Surrogate-model predictions

When the chalcopyrite MgGeAs₂(110)/tetragonal CuInSe₂(110) interface is calculated with estimated r2SCAN+rVV10, the interfacial work of separation is 1.26 J/m^2.
We ran estimated r2SCAN+rVV10 on the cubic TiIr₃(110)/cubic PbTe(100) interface (remark: this method failed a lab check: work of separation) and found that its interfacial work of separation is 2.53 J/m^2.
We ran estimated r2SCAN+rVV10 on the cubic HfN(100)/cubic SrTl(110) interface and found that its interfacial work of separation is 1.26 J/m^2.
When the CaF2-type NiSi₂(110)/orthorhombic Sr₂SnS₄(100) interface is calculated with estimated r2SCAN+rVV10 (remark: this method failed a lab check: work of separation), the interfacial work of separation is 0.53 J/m^2.
We ran estimated r2SCAN+rVV10 on the cubic LaAlO₃(110)/orthorhombic YAlO₃(100) interface and found that its interfacial work of separation is 3.75 J/m^2.
When the cubic Ba₂MgWO₆(110)/cubic RbMnF₃(100) interface is calculated with estimated r2SCAN+rVV10, the interfacial work of separation is 1 J/m^2.
We ran estimated r2SCAN+rVV10 on the α-Ga(001)/tetragonal MoSi₂(001) interface and found that its interfacial work of separation is 1.78 J/m^2.
When the orthorhombic Nb₂C(100)/rhombohedral NiS(112̄0) interface is calculated with estimated r2SCAN+rVV10, the interfacial work of separation is 3.04 J/m^2.
We ran estimated r2SCAN+rVV10 on the cubic LuS(100)/orthorhombic Cu₃Ge(001) interface and found that its interfacial work of separation is 1.82 J/m^2.
When Pm-3m TiRu(100) on Fdd2 Sr3As4(010) is calculated with estimated r2SCAN+rVV10 (remark: this method failed a lab check: work of separation), the interfacial work of separation is 3.01 J/m^2.
We ran estimated r2SCAN+rVV10 on Fm-3m Al(111) on Im-3m Cr(100) and found that its interfacial work of separation is 3.42 J/m^2.
When the rhombohedral Ni₃S₂(011̄2)/cubic Mo₃Si(110) interface is calculated with estimated r2SCAN+rVV10, the interfacial work of separation is 4.56 J/m^2.
We ran estimated r2SCAN+rVV10 on the CoAl(110)/MnP-type PdSi(111) interface (remark: this method has passed no lab check, and failed one on pairs that react) and found that its interfacial work of separation is 3.39 J/m^2.
We ran estimated r2SCAN+rVV10 on the orthorhombic RuB₂(110)/hexagonal CuScO₂(112̄2) interface (remark: this method failed a lab check: work of separation) and found that its interfacial work of separation is 2.34 J/m^2.
We ran estimated r2SCAN+rVV10 on the body-centered cubic K(111)/rhombohedral Bi₂Te₂S(0001) interface (remark: this method failed a lab check: work of separation) and found that its interfacial work of separation is 0.92 J/m^2.
When the cubic NbN(100)/pyrochlore Gd₂Ti₂O₇(100) interface is calculated with estimated r2SCAN+rVV10 (remark: this method failed a lab check: work of separation), the interfacial work of separation is 1.63 J/m^2.